Approximate values: calculated results with some random noise added.

For Sb in place of As at the interface of AlAs on GaAs(001) (1.56×10¹⁴ per cm²), the energy relative to the main interface site (in place of As, in the interior of GaAs) at the approximate HSE06 level of theory is about 0.0 eV.
System: In0.875Ga0.125As0.5625Sb0.4375/InSb0.5625As0.4375, strained to GaSb (001) (remark: a layer has next to no gap); functional: approximate HSE06 + SOC; hole barrier from the first layer into the second: -0.1 eV.
The lowest energy found relative to the nearest pair (charge +1, 4.13 Å apart) for a N_O-V_O pair in bixbyite In2O3, according to approximate r2SCAN, is 0.7 eV.
For a B_N-H_i pair in h-BN, the binding energy (positive if they attract) (between neutral defects) at the approximate HSE06 level of theory is about 2.5 eV.
Going by approximate PBE0, the binding energy (positive if they attract) (Si_Al(+1) + Zr_Al(0) → Si_Al–Zr_Al(+1)) for Si on Al's site next to Zr on Al's site in wurtzite AlN (P63mc) should be 0.43 eV.
With exchange and correlation described by approximate HSE06, the binding energy (positive if they attract) (between neutral defects) for Sc on Zr's site next to Y on Zr's site in monoclinic ZrO2 (P21/c) (remark: the host may rearrange around Sc_Zr–Y_Zr(0)) is 1.80 eV.
The entry for silicon contacted by amorphous Ti0.50Si0.50 (sample 11) with In in place of Si at site 1 of plane 4 (4 neighboring Si atoms) records the approximate HSE06 + SOC segregation energy from the bulk as about -0.97 eV.
[approximate r2SCAN] The binding energy (positive if they attract) (N_P(0) + P_In(+2) → N_P–P_In(+2)) for a N_P-P_In pair in InP is 0.42 eV.
Evaluating the upper bound on the migration barrier (in all three dimensions) for Hf interstitial migration in wurtzite BeO (q = +2) with approximate r2SCAN gives about 2.98 eV.
Note on a Σ17(410) grain boundary in Cu with O for its roomy atom: segregation energy per defect with approximate r2SCAN is -1.2 eV.
Method: approximate r2SCAN; property: segregation energy (from the interior of Ge); structure: substitutional B on Ge or Si sites at the Ge/Si(110) interface (areal density 1.59 × 10¹⁴ cm⁻²); value: about 0.18 eV.
We consider PbSnO3/Y0.5La0.5ScO3, strained to NdScO3 (001), for which the approximate dielectric-dependent hybrid + SOC hole barrier from the first layer into the second is about 0.5 eV.
In this work, the binding energy (positive if they attract) (Al_Ge(-1) + Sn_Ge(0) → Al_Ge–Sn_Ge(-1)) for an Al_Ge-Sn_Ge pair in Ge at the approximate HSE06 level is about -0.1 eV.
Checked the approximate r2SCAN lowest energy found relative to the nearest pair (charge 0, 4.89 Å apart) for F on O's site next to La on Hf's site in HfSiO4 (I41/amd) and got 0.3 eV.
For the electron barrier from the first layer into the second of InAs/In0.1875Al0.8125As0.1875Sb0.8125, strained to GaSb (001), approximate HSE06 + SOC yields about 1.25 eV.
Within approximate r2SCAN, the migration barrier (in all three dimensions) for Cr interstitial migration in InP (q = +1, unpaired electrons: 5) comes to 0.73 eV.
[approximate HSE06] The binding energy (positive if they attract) (between neutral defects) for Al on Ge's site next to a vacancy of Ge in diamond-cubic Ge (Fd-3m) (remark: Al_Ge–v_Ge(-2) may not be converged) is about 0.89 eV.
